However they are worded, all statements below give machine-learned estimates of the named method's results, not calculations or measurements. Some random noise has been added.

Modelling a single Pd interstitial bound to a cluster of three In substituted next to a vacancy in Ge with surrogate hybrid DFT (HSE06), one finds that the interstitial trapping energy (energy before capture minus energy after, neutral charge states throughout) is 1.7 eV.
Our surrogate hybrid DFT (HSE06) estimate of the full dissociation energy (cost of separating the cluster into a vacancy and individual dopants, all neutral) for the Ga3TeV cluster in diamond cubic Si (Fd-3m) is 6.7 eV.
As for a cluster of three Sb and one Ga substituted next to a vacancy in diamond cubic Si (#227) (remark: all defects neutral), the total vacancy-dopant binding energy with surrogate hybrid DFT (HSE06) comes out at about 6.19 eV.
The table lists the surrogate hybrid DFT (HSE06) pairing energy for neutral defects (energy cost of separating the pair) for the As_Si-Ca_Ge complex in zinc blende SiGe (alloy with ordered site occupancy) as about 2.2 eV.
As for the Coᵢ-Sc(Si) associate in elemental silicon, the binding energy E_b for neutral pair from neutral constituents (positive if bound) with surrogate hybrid DFT (HSE06) comes out at 1.68 eV.
In the surrogate hybrid DFT (HSE06) description of the SnInV complex in diamond cubic silicon, the total association energy (energy released when the vacancy and all dopants come together, all species neutral) is 2.7 eV.
Question: For Hf at an interstitial site bound to a vacant site bordered by two S in substitutional positions in elemental silicon-I, what is the interstitial detachment energy (cost of moving the added interstitial far from the cluster, all species neutral) in surrogate hybrid DFT (HSE06)? Answer: about 2.88 eV.
Surrogate hybrid DFT (HSE06) puts the pairing energy for neutral pair from neutral constituents (energy cost of separating the pair) for substitutional indium adjacent to a copper interstitial defect in Ge at 1.20 eV.
According to surrogate hybrid DFT (HSE06), the trap binding energy (last interstitial only, all species neutral, positive if trapped) for one S atom in an interstitial position bound to the dopant-decorated vacancy Zn4V in diamond-cubic germanium (Fd-3m) equals 4.99 eV.
The surrogate hybrid DFT (HSE06) functional places the binding energy (positive if they attract) (between neutral defects) for the F interstitial neighboring the Li interstitial in zincblende Si0.5Ge0.5 (#216, ordered alloy structure) at about 0.87 eV.
For the binding energy (positive if they attract) (between neutral defects) of a Se–Zn defect pair (Se_Ge–Zn_i) in germanium, surrogate hybrid DFT (HSE06) yields 1.61 eV.
As for the lanthanum-boron pair (La_{Si}–B_{i}) in diamond cubic elemental silicon, the pair binding energy (energy released on pairing) for neutral defects with surrogate hybrid DFT (HSE06) comes out at 3.6 eV.
